{"compound": "potassium tetraselenoantimonate (K3SbSe4)", "space_group": "R3c", "system": "T/K = 300", "method": "ML-r2SCAN+rVV10", "κ_ph [W m-1 K-1]": 0.37}
{"compound": "Mg4TiZn5", "space_group": "P4/mmm", "method": "ML-DFT (r2SCAN)", "C13 [GPa]": 58}
{"compound": "InxGa1−xAs (x = 0.5625)/Al0.625Ga0.375As0.375Sb0.625 heterostructure (substrate: InP(110))", "method": "ML-HSE06 + spin-orbit coupling", "predicted energy gap of Al0.625Ga0.375As0.375Sb0.625 [eV]": 1.28}
{"compound": "Mn3Co4Ga", "space_group": "I4/mmm", "method": "ML-DFT (r2SCAN)", "θ_Debye [K]": 546}
{"compound": "YZnCu2", "space_group": "P4/nmm", "method": "ML-DFT (r2SCAN)", "unscreened Drude plasma frequency ħω_p [eV]": 5.37}
{"compound": "Ca4Sc2Ga2Te5S5", "space_group": "Cmc21", "method": "ML-r2SCAN shifted to the HSE06 gap", "predicted E_onset − E_g [eV]": 0.493}
{"compound": "Li7N2I", "space_group": "R3m", "method": "ML-DFT (r2SCAN)", "ab-plane effective electron mass [m_e]": 0.39}
{"compound": "Th(SeO4)(OH)2", "space_group": "Pnma", "method": "ML-DFT (r2SCAN)", "minimum lattice thermal conductivity [W m-1 K-1]": 0.826}
{"compound": "WCo2", "space_group": "I4/mmm", "method": "ML-DFT (r2SCAN)", "average speed of sound [km/s]": 3.34}
{"compound": "OsSi4P4", "space_group": "Amm2", "method": "ML-r2SCAN + spin-orbit coupling", "conduction band spin-splitting energy [meV]": 19.2}
{"compound": "Rh3Ni4AuSi16", "space_group": "I41/amd", "method": "ML-DFT (r2SCAN)", "atomic volume [Å³/atom]": 14.2}
{"compound": "Sr4Mn4In4Ni3Pt3", "space_group": "R-3m", "method": "ML-DFT (r2SCAN)", "Pugh ratio (K/G)": 2.34}
{"compound": "Ta3ZnC2", "space_group": "P63/mmc", "method": "ML-DFT (r2SCAN)", "optical reflectivity R at 633 nm [%]": 58.0}
{"compound": "In2NpPuS4", "space_group": "P2/m", "method": "ML-DFT (r2SCAN)", "VB1–VB2 splitting in the spin channel of the VBM [eV]": 0.283}
{"compound": "Y4Sc3AlB8O24", "space_group": "P4/nmm", "method": "ML-DFT (r2SCAN)", "average speed of sound [km/s]": 5.49}
{"compound": "In0.3125Ga0.6875As0.75Sb0.25/AlxGa1−xAs (x = 0.75) heterostructure (substrate: Ge(110))", "method": "ML-HSE06 + spin-orbit coupling", "predicted energy gap of In0.3125Ga0.6875As0.75Sb0.25 [eV]": 0.547}
{"compound": "GeGaAl", "space_group": "Cmmm", "method": "ML-DFT (r2SCAN)", "imaginary part of the interband dielectric function at 1.5 eV": 47.6}
{"compound": "Ca3Y36GaCo20Pd3", "space_group": "P-6m2", "method": "ML-DFT (r2SCAN)", "ρ_0λ product [×10⁻¹⁶ Ω m²]": 51.5}
{"compound": "Ca3S4Ga4", "space_group": "Immm", "method": "ML-DFT (r2SCAN)", "imaginary part of the interband dielectric function at 1.5 eV": 7.9}
{"compound": "SrPb2O3", "space_group": "Immm", "system": "T/K = 300", "method": "ML-DFT (r2SCAN)", "c-axis lattice thermal conductivity [W m-1 K-1]": 2.97}
{"compound": "P4/mmm MnPt(001) on Fm-3m Co(110), fit 4", "method": "ML-r2SCAN+rVV10", "interfacial contact potential [eV]": 0.02}
{"compound": "CaZn7Cd4O12", "space_group": "P-1", "method": "ML-DFT (r2SCAN)", "Poisson ratio (ν)": 0.371}
{"compound": "Sc6Po5Se", "space_group": "P4/mmm", "method": "ML-DFT (r2SCAN)", "DOS at the Fermi level [per eV per atom]": 0.62}
{"compound": "Sr5Ga", "space_group": "P4/mmm", "method": "ML-DFT (r2SCAN)", "optical reflectivity R at 650 nm [%]": 68.0}